A fitted model's guesses for materials that may not exist (not first-principles results).

MgNiCu2 [P4/mmm]
functional: ML-r2SCAN
plasma frequency: 5.6 eV

titanium tantalum oxide Ti$_4$Ta$_2$O$_{13}$ [Ima2]
functional: ML-r2SCAN+U and HSE06
electronic permittivity: 5.4

V$_2$MoO$_8$(010) on a Cu$_2$HgSiS$_4$(110) substrate
functional: ML-r2SCAN+rVV10 with HSE06 band edges
valence offset (film less substrate): -1.5 eV

barium tin oxide BaSn$_2$O$_5$ [R3m]
functional: ML-r2SCAN
remark: without LO-TO splitting
top optical phonon: 736 cm⁻¹

Cu$_3$S$_2$Sb [P6$_3$/mmc]
functional: ML-r2SCAN
bulk modulus: 77 GPa

Sn(101)/ML ZrNCl
functional: ML-r2SCAN+rVV10
unrelaxed work of separation: 0.3 J/m²

C$_{16}$H$_{12}$O$_{10}$ [P-1]
functional: ML-HSE06
predicted band gap: 3.7 eV

CuLiS$_3$Si [Cm]
functional: ML-HSE06 with spin-orbit coupling where it matters, averaged at 300 K, over all directions
mean hole mass in HSE06: 1.1 mₑ

As$_2$K$_2$O$_{16}$SnTiW$_2$ [Pm]
functional: ML-r2SCAN
electronic permittivity by r2SCAN: 3.4

PtGaSe [Pca21]
functional: ML-r2SCAN
bulk modulus: 121 GPa

C$_2$H$_8$N$_4$O$_4$Se [P-1]
functional: ML-r2SCAN+rVV10
bulk modulus: 20 GPa

Fm-3m Mg2Si(111) on R-3m Al4C3(0001)
functional: ML-r2SCAN+rVV10 with HSE06 band edges
valence offset (film less substrate): 1.2 eV

Sn$_2$S$_3$(101) on a CuGaTe$_2$(110) substrate
functional: ML-r2SCAN+rVV10 with HSE06 band edges
valence offset (film less substrate): -0.5 eV

Ti$_3$La/a-SiO$_2$ interface
functional: ML-r2SCAN
remark: a learned potential made the glass
unrelaxed work of separation: 2.5 J/m²

O$_{48}$PdSi$_{23}$ [C2], (101) surface
functional: ML-r2SCAN
ionization potential: 7.2 eV

scandium zinc antimonide Sc$_4$ZnSb$_5$ [P3]
functional: ML-r2SCAN
energy of formation: -0.8 eV per atom

Al$_4$BeP$_2$Se$_4$ [C222]
functional: ML-r2SCAN
energy of formation: -0.9 eV per atom

Pd(111) on a SrHfO$_3$(001) (orthorhombic perovskite type) substrate
functional: ML-r2SCAN+rVV10 with HSE06 band edges
electron barrier: 2.7 eV

Co7Pd3 [Amm2]
functional: ML-r2SCAN
remark: without LO-TO splitting
top optical phonon: 274 cm⁻¹

a-Dy$_{0.6}$Ti$_{0.4}$O$_{1.7}$/GaAs
functional: ML-r2SCAN with hybrid band edges
remark: a learned potential made the glass; this method failed a lab check; 4f levels left out
electron barrier: 1.5 eV

Hg(ClO3)(OH) [Amm2]
functional: ML-r2SCAN+rVV10
hole mass: 3.0 m_e

tantalum lead telluride Ta$_5$Pb$_3$Te [P6$_3$/mcm], (0001) surface
functional: ML-r2SCAN
adsorption energy of OOH by r2SCAN: 2.5 eV

ordered Rb$_{0.5}$K$_{0.5}$SnBr$_3$ [R3]
functional: ML-r2SCAN+rVV10
bulk modulus: 13 GPa

Cu2FePbS4 (copper iron lead sulfide) [P-42m, #111]
functional: ML-r2SCAN+U
remark: without LO-TO splitting
top optical phonon: 329 cm⁻¹